Note: every value here is a machine-learned estimate of the named method's result; none was calculated or measured. Some random noise has been added.

For Cr(110) on Ta-terminated TaN(0001) (tungsten carbide type) with silicon at an areal density of 10.1 nm^-2 between them (remark: this method has passed no lab check, and failed one on pairs that react), we find the ML-estimated r²SCAN+rVV10 work of separation (relaxed, with the impurity staying on whichever surface gives the lower energy) to be about 3.6 J m-2.
With ML-estimated DFT-r2SCAN, the work of separation (relaxed separated slabs minus the joined interface, per unit area, with the impurity on its preferred side) for the Sn(100)/CuAl2-structured Ni2B(101) boundary decorated with 6.3 atoms of oxygen per square nanometre (remark: not checked against measurements) is 0.6 J m-2.
For TiN(001)/Al2O3(0001) (corundum type) with 9.2e14 oxygen atoms per square centimetre between film and substrate (remark: this method failed a lab check: a work of adhesion's change between two substrates), the relaxed work of separation at the ML-estimated r²SCAN+rVV10 level of theory is about 1.61 J m-2.
The work of separation (relaxed, with the impurity staying on whichever surface gives the lower energy) for Au(001) deposited over oxygen at a dose of 2.5e14 cm^-2 on rutile-structured IrO2(110) (remark: not checked against measurements), according to ML-estimated DFT-r2SCAN, is 0.86 J m-2.
Result for the W(110)/rock salt-structured TiC(110) boundary decorated with aluminum at 10.1 atoms per nm² (remark: this method has passed no lab check, and failed one on pairs that react), ML-estimated r²SCAN+rVV10 level, work of separation (relaxed, with the impurity staying on whichever surface gives the lower energy): about 3.3 J m-2.
The work of separation after relaxation obtained with ML-estimated DFT-r2SCAN for Ru(0001) bonded to tugarinovite-structured MoO2(010) with chlorine at a coverage of 1/2 ML in between (remark: not checked against measurements) is about 0.10 J m-2.
The ML-estimated DFT-r2SCAN prediction for the relaxed interfacial work of separation of N-terminated TaN(11-21) (ε-TaN type) coated with Na(110), with hydrogen at a dose of 2.9e14 cm^-2 at the boundary (remark: not checked against measurements) is about 1.1 J m-2.
In ML-estimated DFT-r2SCAN, the relaxed separation work (lower of the values for leaving the impurity on the film or on the substrate) associated with TiAl(101) in contact with β-YF3-structured YF3(010) across an interface containing 9.0 atoms/nm² of titanium (remark: not checked against measurements) is 0.9 J m-2.
ML-estimated DFT-r2SCAN | an interface holding fluorine at a coverage of 0.87 ML between Pd(111) and HfO2(111) (baddeleyite type) (remark: not checked against measurements) | impurity-modified work of separation | about 1.2 J m-2
ML-estimated DFT-r2SCAN | Ag(001)/TaN(10-10) (tungsten carbide type) with 1.3e15 chlorine atoms per square centimetre between film and substrate (remark: not checked against measurements) | interfacial work of separation | 1.1 J m-2
Note on an interface holding an amount of oxygen equivalent to 1/3 ML between Mg(0001) and FeB-structured TiB(210) (remark: this method has passed no lab check, and failed one on pairs that react): separation energy per unit area (after relaxation, impurity kept on the side that minimizes the energy) with ML-estimated r²SCAN+rVV10 is about 1.5 J m-2.
Turning to an overlayer of NiAl(110) on TaN(110) (rock salt type) with a sheet density of 8.6e14 oxygen atoms per cm² at the buried interface (remark: not checked against measurements), the ML-estimated DFT-r2SCAN impurity-modified work of separation amounts to 0.1 J m-2.
ML-estimated r²SCAN+rVV10 predicts the film-substrate work of separation (including relaxation, with the impurity remaining on the surface where it is more stable) for fluorite-structured NiSi2(110) coated with Au(111), with 13.5 atoms/nm² of chlorine at the boundary (remark: this method has passed no lab check, and failed one on pairs that react) to be 1.4 J m-2.
We report the ML-estimated DFT-r2SCAN separation energy per unit area (after relaxation, impurity kept on the side that minimizes the energy) for the Os(0001)/MnP-structured NiGe(111) interface after the addition of 1.1e15 chlorine atoms per square centimetre (remark: not checked against measurements) as about 0.44 J m-2.
ML-estimated r²SCAN+rVV10 | Mo(110) on rock salt-structured NbC(001) with 4.0 boron atoms per square nanometre where the two meet (remark: this method has passed no lab check, and failed one on pairs that react) | relaxed work of separation (cost per unit area of detaching the film, with the impurity on the more favourable face) | 3.49 J m-2
For a system consisting of a film of Ni(111) on rutile-structured RuO2(110) with manganese at a coverage of 0.60 ML at the interface (remark: not checked against measurements), the ML-estimated DFT-r2SCAN work of separation after relaxation is 3.9 J m-2.
Checked the ML-estimated DFT-r2SCAN work of separation for Cr(110) on anti-CdI2-structured Ta2C(01-11) with 9.2 atoms of sulfur per square nanometre trapped beneath the film (remark: not checked against measurements) and got 1.57 J m-2.
